A fitted model's guesses for possibly hypothetical materials

We ran ML-DFT-r2SCAN on Sc2MoN4 (Imma) and found that its formation energy from the elements is -1.32 eV/atom.